Machine-learning estimates, not calculations

[surrogate r2SCAN+rVV10] KMnF₃(111)/CaMg₂As₂(0001) stack: ideal work of separation = 0.97 J/m2
[surrogate r2SCAN+rVV10] trigonal La₂O₃(01-11)/GaAs(111)B stack: ideal work of separation = 0.9 J/m2
[surrogate r2SCAN+rVV10] CrO₂(101)/CdAs₂(110) stack (remark: this method failed a lab check: work of separation): ideal work of separation = 1.1 J/m2
[surrogate r2SCAN+rVV10] cubic ZrO₂(110)/AlAs(110) stack: ideal work of separation = 1.29 J/m2
[surrogate r2SCAN+rVV10] Ga(010) on a CoSi(110) substrate (remark: this method has passed no lab check, and failed one on pairs that react): ideal work of separation = 2.17 J/m2
[surrogate r2SCAN+rVV10] Fm-3m Be2C(111) on P-31m BaSb2O6(10-11): ideal work of separation = 1.34 J/m2
[surrogate r2SCAN+rVV10] P4/mmm TaRu(110) on Fm-3m Li2Te(110) (remark: this method failed a lab check: work of separation): ideal work of separation = 1.39 J/m2
[surrogate r2SCAN+rVV10] Hf₂Si(101)/NaBr(100) stack (remark: this method failed a lab check: work of separation): ideal work of separation = 0.69 J/m2
[surrogate r2SCAN+rVV10] P42/nmc HfO2(101) on P-62m CaAgAs(0001): ideal work of separation = 0.96 J/m2
[surrogate r2SCAN+rVV10] Cmc21 Cs2Se3(110) on F-43m GaAs(111)B: ideal work of separation = 0.89 J/m2
[surrogate r2SCAN+rVV10] Co₂MnSn(110)/RbO(011) stack (remark: this method failed a lab check: work of separation): ideal work of separation = 0.48 J/m2
[surrogate r2SCAN+rVV10] TiSe₂(0001)/SrMg₂Bi₂(10-11) stack (remark: this method failed a lab check: work of separation): ideal work of separation = 0.53 J/m2
[surrogate r2SCAN+rVV10] ErMg(110)/LaRu₂(100) stack: ideal work of separation = 3.09 J/m2
[surrogate r2SCAN+rVV10] BaBiO₃(010)/PbSe(110) stack: ideal work of separation = 0.78 J/m2
[surrogate r2SCAN+rVV10] CaS(100)/RbBr(100) stack: ideal work of separation = 0.26 J/m2
[surrogate r2SCAN+rVV10] P6/mmm CoSn(0001) on F-43m AgI(111)B (remark: this method failed a lab check: work of separation): ideal work of separation = 1.26 J/m2
[surrogate r2SCAN+rVV10] C2/m CoGe(110) on Pnma SrRuO3(010): ideal work of separation = 2.5 J/m2
[surrogate r2SCAN+rVV10] Fe₂B(101)/ZnO(10-10) stack (remark: this method failed a lab check: work of separation): ideal work of separation = 1.67 J/m2
[surrogate r2SCAN+rVV10] R-3m Ti5Al2C3(0001) on R-3m NaRhO2(0001) (remark: this method failed a lab check: work of separation): ideal work of separation = 0.91 J/m2
[surrogate r2SCAN+rVV10] BaSe₃(100)/Cs₂O(0001) stack: ideal work of separation = 0.45 J/m2
[surrogate r2SCAN+rVV10] SnO₂(100)/AgInO₂(01-12) stack: ideal work of separation = 1.29 J/m2
[surrogate r2SCAN+rVV10] Fm-3m Co2MnSi(111) on Fm-3m NaCl(100) (remark: this method failed a lab check: work of separation): ideal work of separation = 0.5 J/m2
[surrogate r2SCAN+rVV10] IrGe₄(10-11)/SnS₂(0001) stack (remark: this method failed a lab check: work of separation): ideal work of separation = 0.37 J/m2
[surrogate r2SCAN+rVV10] IrO₂(100)/YCu₅(11-21) stack: ideal work of separation = 3.41 J/m2
[surrogate r2SCAN+rVV10] AgMg(110) on a NaTaO₃(010) substrate (remark: this method failed a lab check: a work of adhesion's change between two substrates): ideal work of separation = 0.73 J/m2
[surrogate r2SCAN+rVV10] body-centered cubic W(110)/MgS(100) stack (remark: this method failed a lab check: work of separation): ideal work of separation = 1.33 J/m2
[surrogate r2SCAN+rVV10] ThRh₃(111)/rhombohedral MoS₂(0001) stack (remark: this method failed a lab check: work of separation): ideal work of separation = 1.47 J/m2
[surrogate r2SCAN+rVV10] FeAl₃Si₂(001)/TiNiSn(100) stack (remark: this method failed a lab check: work of separation): ideal work of separation = 3.23 J/m2
[surrogate r2SCAN+rVV10] Fd-3m YNi2(100) on Pm-3m CsPbF3(110) (remark: this method failed a lab check: work of separation): ideal work of separation = 1.12 J/m2
[surrogate r2SCAN+rVV10] Al(110)/Er(10-11) stack: ideal work of separation = 2.67 J/m2
[surrogate r2SCAN+rVV10] Pnnm CuSe2(010) on C2/m Ga4GeO8(20-1) (remark: this method failed a lab check: work of separation): ideal work of separation = 0.27 J/m2
[surrogate r2SCAN+rVV10] CoSn₂(100)/Cu₃Sn(001) stack: ideal work of separation = 1.45 J/m2